{"formula": "Si–Ca–O–N glass (37.5 at.% Si, 4.6 at.% Ca, 14.5 at.% O and 43.4 at.% N)", "xc": "ML-r²SCAN+rVV10", "remark": "a learned potential made the glass", "modulus of elasticity in tension [GPa]": 187}
{"formula": "NiTa glass (atomic ratio Ni:Ta = 69:31)", "xc": "ML-r2SCAN", "remark": "a learned potential made the glass; the modulus is about 15% above a fully relaxed glass's", "modulus of elasticity in tension [GPa]": 148}
{"formula": "GaAsTe glass (atomic ratio Ga:As:Te = 29:9:62)", "xc": "ML-r²SCAN+rVV10", "remark": "a learned potential made the glass", "modulus of elasticity in tension [GPa]": 25}
{"formula": "Zn–In–Si–Mg–O glass (36.3 at.% Zn, 6.6 at.% In, 2.4 at.% Si, 1.9 at.% Mg and 52.8 at.% O)", "xc": "ML-r²SCAN+rVV10", "remark": "a learned potential made the glass", "modulus of elasticity in tension [GPa]": 94}
{"formula": "GeSbTeSe glass (atomic ratio Ge:Sb:Te:Se = 13:22:15:50)", "xc": "ML-r²SCAN+rVV10", "remark": "a learned potential made the glass", "modulus of elasticity in tension [GPa]": 18}
{"formula": "amorphous Hf49Ga37Si11Zr3 oxide", "xc": "ML-r²SCAN+rVV10", "remark": "a learned potential made the glass", "modulus of elasticity in tension [GPa]": 123}
{"formula": "Ge–Al–Ca–O glass (21.3 at.% Ge, 12.7 at.% Al, 2.2 at.% Ca and 63.8 at.% O)", "xc": "ML-r²SCAN+rVV10", "remark": "a learned potential made the glass", "modulus of elasticity in tension [GPa]": 79}
{"formula": "GeSeS glass (atomic ratio Ge:Se:S = 12:80:8)", "xc": "ML-r²SCAN+rVV10", "remark": "a learned potential made the glass", "modulus of elasticity in tension [GPa]": 12}